Wherever a method is named below, the value is a machine-learned estimate of what it would give, not a calculation or measurement. Some random noise has been added.

In this work, the pairwise binding energy for substitutional Ni on the Ge site in the first coordination shell of Re occupying one Ge site in germanium (remark: all defects neutral) at the surrogate HSE06 level is 0.83 eV.
The surrogate HSE06 result for the binding energy (neutral pair relative to its separate neutral parts, positive if bound) of one Zn atom in an interstitial position with Ca on the Si sublattice as its nearest neighbour in SiGe, ordered as zinc blende (the real alloy is random) is 2.64 eV.
With the surrogate HSE06 functional, the defect-pair binding energy (all species neutral, positive for attraction) for the nearest-neighbour pair of Nb at an interstitial site and the Ta_Ge substitutional defect in SiGe (F-43m) works out to about 1.5 eV.
In surrogate HSE06, the defect-pair binding energy (all species neutral, positive for attraction) associated with Si with Li on a host lattice site sitting right next to substitutional Na on the Si site is 2.6 eV.
This section concerns the Ru interstitial bound to the vacancy-dopant cluster SbV in silicon (remark: all defects neutral), whose binding energy of the added interstitial in surrogate HSE06 is about 3.39 eV.
For a system consisting of the Na_i defect trapped by a cluster of three Se substituted next to a vacancy in Si (Fd-3m), the surrogate HSE06 interstitial binding energy (relative to the existing neutral cluster and a distant neutral interstitial, positive if bound) is 2.02 eV.
Applied to the vacancy-dopant cluster In2PV in silicon (remark: all defects neutral), surrogate HSE06 gives the overall binding energy as 4.9 eV.
With exchange and correlation described by surrogate HSE06, the binding energy (energy released when two neutral defects form a neutral pair) for one Al atom in an interstitial position with Pd on the Ge sublattice as its nearest neighbour in SiGe (F-43m) is about 2.4 eV.
With surrogate HSE06, the pair dissociation energy (energy needed to split the neutral pair into isolated neutral defects) for SiGe (F-43m) containing O at an interstitial site and substitutional C on the Si site as nearest neighbours is 0.01 eV.
What does surrogate HSE06 give for the binding energy (separated minus paired, all defects neutral) of Si (Fd-3m) with the Zn_i defect sitting right next to As at a site normally held by Si? 0.3 eV.
The surrogate HSE06 functional places the stepwise interstitial binding energy for the complex formed when the Al interstitial joins a monovacancy with one P substituted in its first shell in germanium (remark: all defects neutral) at 5.25 eV.
For the nearest-neighbour pair of Zn at an interstitial site and a single vanadium atom replacing Si in silicon, we find the surrogate HSE06 neutral binding energy (referenced to the two isolated neutral defects, positive if pairing is favoured) to be 1.6 eV.
